A fitted model's guesses for possibly hypothetical materials (not simulated directly):

ML-DFT-HSE06 run on Sc2W3O12 (Pbcn), W on Sc's site (remark: further charges may be stable) finished: (+/0) donor level above the valence band = 3.80 eV
ML-DFT-HSE06 run on ZrZnO3 (R-3), Zn interstitial (Zn(i)) (remark: further charges may be stable) finished: (+/0) donor level above the valence band = 4.42 eV
ML-DFT-HSE06 run on GaAl2As3 (Cc), Si on Al's site (remark: further charges may be stable) finished: (+/0) donor level above the valence band = 2.02 eV
ML-DD-RSH-CAM run on Sn3GeS8 (P2/m), Sn on S's site (remark: further charges may be stable) finished: (+/0) donor level above the valence band = 1.62 eV
ML-DD-RSH-CAM run on GaBiBaO4 (P2_1/m), Sn on the Bi site (Sn(Bi)) (remark: further charges may be stable) finished: (+/0) donor level above the valence band = 3.08 eV
ML-DFT-HSE06 run on TeSe2 (R-3m), Cr on the Te site (Cr(Te)) (remark: further charges may be stable) finished: (+/0) donor level above the valence band = 0.01 eV
ML-DFT-HSE06 run on Ag2HgGeS4 (Pc), Al on Ge's site (remark: further charges may be stable) finished: (+/0) donor level above the valence band = 0.05 eV
ML-DFT-HSE06 run on Mg2HCl3 (R-3m), Tb on the Mg site (Tb(Mg)) (remark: further charges may be stable; 4f levels left out) finished: (+/0) donor level above the valence band = 5.21 eV
ML-DD-RSH-CAM run on Mg2ThS4 (Imma), Th on Mg's site (remark: further charges may be stable) finished: (+/0) donor level above the valence band = 3.37 eV
ML-r2SCAN+rVV10 with HSE06 band edges run on MoSe2 (R3m), Ni on the Mo site (Ni(Mo)) (remark: further charges may be stable) finished: (+/0) donor level above the valence band = 0.13 eV
ML-r2SCAN with HSE06 band edges run on CO2 (P2_1/c), O interstitial (O(i)) (remark: further charges may be stable) finished: (+/0) donor level above the valence band = 1.26 eV
ML-r2SCAN with HSE06 band edges run on Sr3AsP (Pnma), vacant P site (Va(P)) (remark: further charges may be stable) finished: (+/0) donor level above the valence band = 1.63 eV
ML-DFT-HSE06 run on In2TiO5 (Pnma), Sn on In's site (remark: further charges may be stable) finished: (+/0) donor level above the valence band = 3.66 eV
ML-r2SCAN+rVV10 with HSE06 band edges run on Cu2InAlTe4 (I-4), Fe on Cu's site (remark: further charges may be stable) finished: (+/0) donor level above the valence band = 0.72 eV
ML-r2SCAN with HSE06 band edges run on YSeF (P21/m), Zr on Y's site (remark: further charges may be stable) finished: (+/0) donor level above the valence band = 2.14 eV
ML-DFT-HSE06 run on Suzuki phase CdNa6Cl8, Zn on the Cd site (Zn(Cd)) (remark: further charges may be stable) finished: (+/0) donor level above the valence band = 0.70 eV
ML-DFT-HSE06 run on In4CdAs4Se (R3m), Zr on the In site (Zr(In)) (remark: further charges may be stable) finished: (+/0) donor level above the valence band = 0.44 eV
ML-r2SCAN with HSE06 band edges run on cubic W2HfO8, interstitial H (H(i)) (remark: further charges may be stable) finished: (+/0) donor level above the valence band = 4.00 eV
ML-r2SCAN with HSE06 band edges run on NbYO4 (C2/c), F on the O site (F(O)) (remark: further charges may be stable) finished: (+/0) donor level above the valence band = 4.07 eV
ML-DFT-HSE06 run on Al5P3Te3 (Cc), vacant P site (Va(P)) (remark: further charges may be stable) finished: (+/0) donor level above the valence band = 0.81 eV
ML-r2SCAN+rVV10 with HSE06 band edges run on MgCdSn2As4 (I-4), Cr on Mg's site (remark: further charges may be stable) finished: (+/0) donor level above the valence band = 0.32 eV
ML-r2SCAN with HSE06 band edges run on Rh2HgSe4 (Fd-3m), Bi on the Hg site (Bi(Hg)) (remark: further charges may be stable) finished: (+/0) donor level above the valence band = 0.94 eV
ML-DD-RSH-CAM run on Sn7Ti3O20 (Cmmm), Sb on the Sn site (Sb(Sn)) (remark: further charges may be stable) finished: (+/0) donor level above the valence band = 3.73 eV
ML-r2SCAN with HSE06 band edges run on Ga2Na2Se3S (C2), vacant Ga site (Va(Ga)) (remark: further charges may be stable) finished: (+/0) donor level above the valence band = 1.05 eV
ML-DFT-HSE06 run on DyBi2O4I (P4/mmm), Br on O's site (remark: further charges may be stable; 4f levels left out) finished: (+/0) donor level above the valence band = 2.20 eV
ML-r2SCAN with HSE06 band edges run on Ga5Y3O12 garnet, Zr on the Y site (Zr(Y)) (remark: further charges may be stable) finished: (+/0) donor level above the valence band = 4.59 eV
ML-r2SCAN+rVV10 with HSE06 band edges run on C18H6F6P2O4 (P21/c), P vacancy (remark: further charges may be stable) finished: (+/0) donor level above the valence band = 0.95 eV
ML-DFT-HSE06 run on Cu2CaSr3O6 (Cm), vacant Ca site (Va(Ca)) (remark: further charges may be stable) finished: (+/0) donor level above the valence band = 0.23 eV
ML-DD-RSH-CAM run on KNa₂BO₃ (#59), cobalt substituting for sodium (remark: further charges may be stable) finished: (+/0) donor level above the valence band = 5.54 eV
ML-r2SCAN with HSE06 band edges run on ScAgO2 (R-3m), Ga on the O site (Ga(O)) (remark: further charges may be stable) finished: (+/0) donor level above the valence band = 1.79 eV
ML-r2SCAN with HSE06 band edges run on Sr7ZrB6O18 (R-3), Ta on the Zr site (Ta(Zr)) (remark: further charges may be stable) finished: (+/0) donor level above the valence band = 4.01 eV
ML-DFT-HSE06 run on Ba3SbN (P63/mmc), C on Sb's site (remark: further charges may be stable) finished: (+/0) donor level above the valence band = 0.50 eV